formula; symmetry; method; work function Φ [eV]
VRu2Ir(01-3) surface; P1, no. 1; ML-r2SCAN; 4.84